## single-layer ZrSe2 contacted by Tl (0001)
ML-r2SCAN+rVV10 with HSE06 band edges results
remark: this method failed a lab check
n-type barrier height: 0.21 eV

## single-layer GeS contacted by TiN (100)
ML-r2SCAN+rVV10 with HSE06 band edges results
remark: this method failed a lab check
n-type barrier height: 0.29 eV

## single-layer GaSe contacted by Ti3C2Cl2
ML-r2SCAN+rVV10 with HSE06 band edges results
remark: this method failed a lab check
n-type barrier height: 1.24 eV

## single-layer α-In2Se3 (tetrahedral In down) contacted by Cu (100)
ML-r2SCAN+rVV10 with HSE06 band edges results
remark: this method failed a lab check
n-type barrier height: 0.21 eV

## single-layer MoSi2N4 contacted by Ti2CCl2
ML-r2SCAN+rVV10 with HSE06 band edges results
remark: this method failed a lab check
n-type barrier height: 1.36 eV

## monolayer WSi2N4 on Rh(100)
ML-r2SCAN+rVV10 with HSE06 band edges results
remark: this method failed a lab check
n-type barrier height: 1.03 eV

## single-layer HfS2 contacted by Mo (111)
ML-r2SCAN+rVV10 with HSE06 band edges results
remark: this method failed a lab check
n-type barrier height: 0.38 eV

## monolayer h-BN on Pt(111)
ML-r2SCAN+rVV10 with HSE06 band edges results
remark: this method failed a lab check
n-type barrier height: 3.94 eV

## single-layer α-In2Se3 (tetrahedral In down) contacted by Al (110)
ML-r2SCAN+rVV10 with HSE06 band edges results
remark: this method failed a lab check
n-type barrier height: 0.15 eV

## single-layer MoS2 contacted by VN (100)
ML-r2SCAN+rVV10 with HSE06 band edges results
remark: this method failed a lab check
n-type barrier height: 0.22 eV

## single-layer MoTe2 contacted by Ag (111)
ML-r2SCAN+rVV10 with HSE06 band edges results
remark: this method failed a lab check
n-type barrier height: 0.42 eV

## monolayer Bi2Te3 on Os(0001)
ML-r2SCAN+rVV10 with HSE06 band edges results
remark: this method failed a lab check
n-type barrier height: -0.68 eV

## single-layer GeS contacted by ZrSiSe
ML-r2SCAN+rVV10 with HSE06 band edges results
remark: this method failed a lab check
n-type barrier height: 1.69 eV

## single-layer BiOI contacted by TiSe2
ML-r2SCAN+rVV10 with HSE06 band edges results
remark: this method failed a lab check
n-type barrier height: 0.63 eV

## single-layer GaS contacted by Sc (0001)
ML-r2SCAN+rVV10 with HSE06 band edges results
remark: this method failed a lab check
n-type barrier height: 1.62 eV

## single-layer PtS2 contacted by Bi (0001)
ML-r2SCAN+rVV10 with HSE06 band edges results
remark: this method failed a lab check
n-type barrier height: 0.48 eV